# Approximate values from a learned model for possibly hypothetical materials (not calculations)

Calculations on the indium cobalt nickel carbide InCoNi₂C₂ in I4/mmm, tetragonal with ML-DFT (r2SCAN) yield a Fermi-level density of states of 0.39 per eV per atom.

Calculations on the gadolinium nickel germanide Gd₃Ni₈Ge in R3m, rhombohedral with ML-DFT (r2SCAN) yield a Fermi-level density of states of 0.69 per eV per atom.

Calculations on the gold niobium arsenide AuNb₄As₃ in R3m, rhombohedral with ML-r²SCAN+rVV10 yield a Fermi-level density of states of 0.37 per eV per atom.

Calculations on VRuGa intermetallic in Cmcm, orthorhombic with ML-DFT (r2SCAN) yield a Fermi-level density of states of 0.50 per eV per atom.